At the ML-r²SCAN+D4 level, the (111) face of orthorhombic B1 Cu1 Se2 (#21) shows an E$_{vac}$ − E$_{VBM}$ of 5.15 eV.

According to ML-r2SCAN, the (110) face of orthorhombic Ag4 Ba1 Ir1 (#65) has a surface energy γ of 0.87 J m⁻².

At the ML-r²SCAN with HSE06 band edges level, the Lu$_5$Si$_3$–c-BN(001) interface (remark: this method failed a lab check) shows a Schottky barrier to the conduction band of 3.21 eV.

According to ML-HSE06, triclinic Ni1 O7 Si2 Ti1 (#1) has an estimated bandgap energy of 4.43 eV.

According to ML-r2SCAN, monoclinic O3 Sc1 Se9 Tb4 Y3 (#14) has a clamped-ion dielectric permittivity ε(∞) of 6.99.

According to an ML model of a dielectric-dependent hybrid with spin–orbit coupling, a NaTa$_{0.75}$Sb$_{0.25}$O$_3$/AgNbO$_3$ heterostructure on a (001) NdGaO$_3$ substrate (remark: this method failed a lab check) has a barrier height for electrons going from NaTa$_{0.75}$Sb$_{0.25}$O$_3$ to AgNbO$_3$ of -1.30 eV.

At the ML model of a dielectric-dependent hybrid with spin–orbit coupling level, PbHfO3/SrSnO3 on Ba0.5Ca0.5SnO3(001) (remark: this method failed a lab check) shows a barrier height for holes going from PbHfO$_3$ to SrSnO$_3$ of 1.43 eV.

At the ML-r2SCAN level, hexagonal Lu1 O9 Sm3 W1 (#173) (300 K) shows a κ$_L$ (isotopically pure) of 2.64 W/m·K.

According to ML-r²SCAN+rVV10, the Ir$_3$Si(001) (I4/mcm)/WO$_3$(001) (P4/nmm) interface (remark: this method failed a lab check) has a work per unit area to separate the interface into two free surfaces of 1.15 J m⁻².

At the ML-r²SCAN+rVV10 with HSE06 band edges level, Y$_2$MoO$_6$(100) (C2/c) with a NdMg$_2$(100) (Fd-3m) overlayer (remark: this method failed a lab check; 4f levels left out) shows a Schottky barrier to the conduction band of 0.26 eV.

At the ML-r2SCAN level, the (103) face of tetragonal Pt1 Si2 Ta2 (#139) shows a S adsorption energy (r2SCAN) of -2.30 eV.

At the ML-r2SCAN level, Re3W on amorphous HfO2 (remark: a learned potential made the glass; this method failed a lab check) shows an effective metal work function of 4.04 eV.

According to ML-r2SCAN, cubic ordered Rb$_{0.125}$Li$_{0.875}$I (#225) has a bulk elastic modulus of 18.3 GPa.

According to ML-r2SCAN, NaSi2 (P4132) has a bulk elastic modulus of 53 GPa.

According to ML-r²SCAN+U, the (15-1) face of monoclinic Be4 Ni1 O5 (#12) (from the bulk band edges) has an E$_{vac}$ − E$_{VBM}$ of 5.93 eV.

At the ML-r²SCAN with HSE06 band edges level, the YSn$_3$–BP(110) interface (remark: this method failed a lab check) shows a Schottky barrier to the conduction band of 1.41 eV.

At the ML-r²SCAN+rVV10 level, a dilute Ba dopant in rhombohedral Sb (elemental antimony) (#166) shows a heat of solution with respect to the pure elemental solute of -1.11 eV.

At the ML-r²SCAN+rVV10 level, trigonal Cl8 K1 Mg2 Rb3 (#164) (remark: without LO-TO splitting) shows a highest phonon wavenumber at q = 0 (without LO–TO splitting) of 429 1/cm.

According to ML-r²SCAN+rVV10, triclinic AgMg$_2$(SeO$_3$)$_2$(OH)·H$_2$O (#2) has an effective hole mass of 7.9 m_0.

At the ML-r²SCAN+rVV10 with HSE06 band edges level, Hf on W's site in WMoTe2Se2 (P-6m2) (remark: further charges may be stable) shows a (0/-) CTL above the VBM of 0.20 eV.

At the ML-r2SCAN level, a-SiO$_2$/(Nb,Te)O$_x$/a-HfO$_2$ (Nb:Te = 50:50 in the interlayer) (remark: a learned potential made the glass; this method failed a lab check; the HfO2 is largely crystalline) shows a ΔV$_{th}$ of -0.635 V.

According to ML-r²SCAN+rVV10, orthorhombic As8 Cl16 P1 Ta1 (#36) has a m$_e$* of 4.7 m_0.

According to ML-HSE06, monoclinic Pd1 Pt1 S4 (#12) has an estimated bandgap energy of 1.00 eV.

According to ML-r2SCAN, cubic Al3 Fe3 Ga2 Ge6 Y5 (#229) has a G of 65 GPa.